Estimates from a network trained on simulations for real and hypothetical materials

When SrIn3Pd2Pt in Pmmn is calculated with ML-r²SCAN, the plasma frequency is 4.74 eV.
When calcium titanate (010) deposited on hafnium(0001) is calculated with ML-r²SCAN+rVV10 (remark: this method failed a lab check), the work of separation is 3.09 J/m^2.
When K4Ta8SiO18(PO4)4 in P-4m2 is calculated with ML-r²SCAN, the electron effective mass m* is 1.29 m0.
When the (0001) surface of scandium(III) chloride in R-3, rhombohedral is calculated with ML-r²SCAN+rVV10, the IP is 8.43 eV.
We ran ML-r²SCAN+rVV10, without spin-orbit coupling, averaged at 300 K on Ag2PtI6 in Pbam and found that its mean hole effective mass mh* is 1.13 m0.
We ran ML-optB86b-vdW on NaSr4SiS4 in P-42m, tetragonal and found that its predicted VBM–CBM gap is 0.20 eV.
When Ca5Ni3CN3 in Amm2 is calculated with ML-r²SCAN, the resistivity ρ at 300 K is 24.5 uOhm cm.
We ran ML-r²SCAN+rVV10 on tantalum disulfide (0001) deposited on hexagonal molybdenum disulfide (0001) (remark: this method failed a lab check) and found that its work of separation is 0.34 J/m^2.
We ran ML-r²SCAN on Nb6MnAs2 in P-62m and found that its ΔHf is -0.38 eV per atom.
We ran ML-DD-r²SCANH with spin-orbit coupling on Li3Ag4Be6In7S20 in I-4, tetragonal and found that its predicted VBM–CBM gap is 3.15 eV.
We ran ML-HSE06 on Ca6ZrS8 in P-3m1, trigonal and found that its ΔHf is -2.22 eV per atom.
When amorphous Sn65Zn22Ga13 oxide is calculated with ML-r²SCAN+rVV10 (remark: a learned potential made the glass), the energy of formation ΔEf is -1.75 eV per atom.
When the molybdenum mononitride/In2AsP(001) contact is calculated with ML-r²SCAN, the interfacial energy is -2.24 J/m^2.
When InAlP (In fraction 0.5625)/AlAsSb (Sb fraction 0.4375) (substrate: InP(110)) is calculated with ML-HSE06 + spin-orbit coupling (remark: this method failed a lab check), the barrier height for holes going from In0.5625Al0.4375P to AlAs0.5625Sb0.4375 is -0.51 eV.
When tin disulfide monolayer supported on Ti3C2Cl2 is calculated with ML-r²SCAN+rVV10 with HSE06 band edges (remark: this method failed a lab check), the electron barrier height is 0.25 eV.
When the (01-11) surface of SnNb2Te2 in P-3, trigonal is calculated with ML-r²SCAN, the H2O adsorption energy (r2SCAN) is -0.75 eV.